Machine-learning estimates, not calculations

At the ML-predicted r2SCAN+rVV10 level, rhombohedral NaLuS2(0001) with a cubic NdSb(100) overlayer (remark: this method failed a lab check: work of separation) shows a work of separation of 0.37 J/m².

At the ML-predicted r2SCAN+rVV10 level, orthorhombic WTe2(001) with a rhombohedral Y2C(0001) overlayer shows a work of separation of 2.05 J/m².

According to ML-predicted r2SCAN+rVV10, Fd-3m YRh2(100) on P63mc GaN(11-20) (remark: this method failed a lab check: work of separation) has a work of separation of 2.49 J/m².

At the ML-predicted r2SCAN+rVV10 level, orthorhombic FeSi2(110) with a tetragonal CuAl2(101) overlayer (remark: this method failed a lab check: work of separation) shows a work of separation of 2.91 J/m².

According to ML-predicted r2SCAN+rVV10, orthorhombic CaTiO3(100) with an orthorhombic BaPd(010) overlayer (remark: this method failed a lab check: work of separation) has a work of separation of 0.85 J/m².

According to ML-predicted r2SCAN+rVV10, monoclinic Ta2O5(100) with a monoclinic TaSb2(10-1) overlayer (remark: this method failed a lab check: work of separation) has a work of separation of 0.41 J/m².

According to ML-predicted r2SCAN+rVV10, rhombohedral MgAl2Se4(0001) with a cubic Ir(111) overlayer (remark: this method failed a lab check: work of separation) has a work of separation of 0.95 J/m².

At the ML-predicted r2SCAN+rVV10 level, cubic MnO(100) with a hexagonal LaGa2(0001) overlayer (remark: this method failed a lab check: work of separation) shows a work of separation of 1.38 J/m².